Compound & Symmetry & Case & Theory & Remark & Result \\
\hline
a-ZrO$_{2}$ covered by CaPb & - & - & ML-r2SCAN & a learned potential made the glass & unrelaxed W$_{sep}$ 2.3 J m-2 \\
monoclinic Tl$_{5}$H$_{3}$Cl$_{2}$ & C2/m, monoclinic & - & ML-HSE06 & - & estimated VBM–CBM gap 1.9 eV \\
monoclinic BiMg$_{2}$Se$_{3}$F & P2$_{1}$/c, monoclinic & - & ML-r2SCAN+rVV10 & - & effective mass of electrons 0.4 m_0 \\
orthorhombic barium indium oxide Ba$_{3}$In$_{2}$O$_{5}$ & Pbca, orthorhombic & - & ML-r2SCAN & - & shear modulus 34 GPa \\
monoclinic yttrium cobalt selenide Y$_{6}$CoSe$_{5}$ & C2/m, monoclinic & - & ML-HSE06 & - & estimated VBM–CBM gap 0.0 eV \\
a-ZrO$_{2}$ covered by Be$_{3}$Zr, with 2 interfacial O atoms per nm² & - & - & ML-r2SCAN & a learned potential made the glass & unrelaxed W$_{sep}$ 3.9 J m-2 \\
rhombohedral thallium iron chloride TlFeCl$_{6}$ & R$\bar{3}$, rhombohedral & for T = 300 K & ML-r2SCAN+U & - & isotopically pure lattice thermal conductivity 1.3 W m⁻¹ K⁻¹ \\
rhombohedral Pd-Au compound PdAu & R$\bar{3}$m, rhombohedral & (01$\bar{1}$2) face & ML-r2SCAN+rVV10 & - & electron work function 5.4 eV \\